Machine-learning estimates, not calculations

[ML-HSE06 hybrid DFT] bixbyite yttria, Ga_Y–Nb_Y: binding energy (positive = bound) for neutral pair from neutral constituents = 0.33 eV
[ML-estimated HSE06 hybrid DFT] sinoite (disilicon dinitride oxide), La_Si–P_Si (remark: shallow levels aren't counted): double donor level (2+/+) above E_v = 0.24 eV